* Pt3Sn(111)–MoSi2N4 monolayer interface: ML-r2SCAN+rVV10 work of separation without relaxation 0.47 J/m²
* monolayer PbI2 on ZrSiS: ML-r2SCAN+rVV10 work of separation without relaxation 0.23 J/m²
* monolayer BiOCl on Cu3Au(111): ML-r2SCAN+rVV10 work of separation without relaxation 0.39 J/m²
* monolayer GeS on TiN(110): ML-r2SCAN+rVV10 work of separation without relaxation 3.38 J/m²